Approximate values: calculated results with some random noise added.

The value we adopt for the approximate r2SCAN meta-GGA segregation energy from bulk Si0.75Ge0.25 of the Si-on-Si0.75Ge0.25(001) heterojunction with Sn incorporated on an interfacial Ge or Si lattice site (1.66×10¹⁴ cm⁻²) (remark: the alloy is an ordered stand-in) is 0.0 eV.
Going by approximate HSE06 hybrid DFT, the binding energy of the complex for neutral pair from neutral constituents (energy released on pairing) for Mg on Al's site next to Y on Al's site in α-Al2O3 (R-3c) should be 0.4 eV.
Evaluating the binding energy of the complex for neutral pair from neutral constituents (energy released on pairing) for Cd on Ga's site next to Mg on Ga's site in wurtzite GaN (P63mc) with approximate HSE06 hybrid DFT gives about 0.6 eV.
The predicted bulk-to-site segregation energy for the In dopant occupying Si site 1 in layer 4 of an amorphous Ti0.50(Si,Ge)0.50 contact to Si0.5Ge0.5 (2 Ge and 2 Si nearest neighbors, sample 17), using approximate r2SCAN (VASP, relaxed, k points: 6, spin orbit: False), is about -0.4 eV.
Turning to monolayer WS2 on a Ti2CCl2 electrode, the approximate r2SCAN+rVV10 unrelaxed work of separation W_sep amounts to about 0.2 J/m^2.
In the case of S on O's site next to Zr on Hf's site in monoclinic HfO2 (P21/c), the metastable (1+/0) thermodynamic transition level above the valence band edge from approximate HSE06 hybrid DFT is 1.58 eV.
Applied to vanadium migration by the vacancy mechanism in Ag (Fm-3m, fcc, on Ag's site, paired with a vacancy of Ag), approximate r2SCAN meta-GGA gives the energy of vacancy formation as 0.7 eV.
The approximate r2SCAN+rVV10 with HSE06 band edges value of the band offset VBM(LaOI) − VBM(CdBr2) for monolayer CdBr2 stacked on monolayer LaOI (remark: this method failed a lab check: barrier for holes) is 0.65 eV.
In this work, the E_mig for 3D diffusion for interstitial La diffusion in SnO2 (No. 136, rutile, 3+ charge state) (remark: The lowest form's or the saddle's largest moves, in the smaller cell and then in HSE06, add up to over 0.8 Å, so HSE06's value is less sure) at the approximate HSE06 hybrid DFT level is 2.17 eV.
